Machine-learning estimates, not calculations

α-quartz SiO2, one Li atom in an interstitial position in the first coordination shell of P on the Si sublattice by ML-HSE06 -> binding energy when E_F lies at the conduction band's bottom 0.44 eV
sinoite (Si2N2O), nearest-neighbour configuration of Sr at a site normally held by Si and the H_i defect by ML-HSE06 -> Fermi-level-dependent binding energy at mid-gap 3.07 eV
GaAs, S(As) diffusing via V(As) [0], zinc-blende by ML-HSE06 -> diffusion barrier 2.56 eV
TaN [P-6m2], vanadium–vacancy pair moving on the nitrogen sublattice, WC-type by ML-predicted DFT-r2SCAN -> migration barrier 4.82 eV